| formula | symmetry | case | method | remark | result |
|---|---|---|---|---|---|
| GaTa<sub>3</sub>C(041) | Cmcm | - | an ML model of the study of adsorption in HSE06 (starting from r2SCAN's structures) | - | HSE06 adsorption energy of F -2.19 eV |
| amorphous As85Hf15 oxide | - | - | ML-r2SCAN+rVV10 | a learned potential made the glass | Young's modulus 52.3 GPa |
| Mo<sub>8</sub>V | Fddd | - | ML-r2SCAN | - | formation energy -0.05 eV per atom |
| PbHfO<sub>3</sub>/Na<sub>0.5</sub>K<sub>0.5</sub>NbO<sub>3</sub> heterojunction, (001) orientation, at the in-plane lattice constant of BaHf<sub>0.25</sub>Ti<sub>0.75</sub>O<sub>3</sub> | - | - | an ML model of a dielectric-dependent hybrid + spin-orbit coupling | this method failed a lab check | band offset CBM(K<sub>0.5</sub>Na<sub>0.5</sub>NbO<sub>3</sub>) − CBM(PbHfO<sub>3</sub>) -0.94 eV |
| monolayer BiOCl on PdTe2 | - | - | ML-r2SCAN+rVV10 with HSE06 band edges | this method failed a lab check | n-SBH 0.11 eV |
| Si(111)–Ti<sub>2</sub>Cu<sub>3</sub> interface, with interfacial S | - | - | ML-r2SCAN with HSE06 band edges | this method failed a lab check | n-SBH 0.37 eV |
| amorphous N38Mo33Hf29 oxynitride with 38% N | - | - | ML-r2SCAN | a learned potential made the glass | static relative permittivity 16.6 |
| Sn<sub>8</sub>FeZn<sub>7</sub>Ti<sub>8</sub> | P2<sub>1</sub> | - | ML-r2SCAN | without LO-TO splitting | highest Γ-point phonon frequency 278 cm^-1 |
| Mg6SeS5 | C2/m | N on Se's site | ML-DD-RSH-CAM | further charges may be stable | (0/−) CTL above the VBM 0.81 eV |
| AgScHfO4 | Pm | (010) surface | an ML model of the study of adsorption in HSE06 (starting from r2SCAN's structures) | - | E<sub>ads</sub> of CO (HSE06) -0.69 eV |
| c-BN(110)–Ag<sub>3</sub>In interface | - | - | ML-r2SCAN with HSE06 band edges | this method failed a lab check | n-SBH 1.98 eV |
| FeP<sub>4</sub> | P2<sub>1</sub>/c | Sn substitutional on P (SnP) | ML-HSE06 | further charges may be stable | (0/−) CTL above the VBM 0.85 eV |